Machine-learning estimates, not calculations

HfZrO4 (Pc), Li on Zr's site next to a vacancy of O, an ordered alloy
functional: ML-predicted DFT-HSE06
remark: shallow levels aren't counted
ε(2+/+) − E_v: 0.76 eV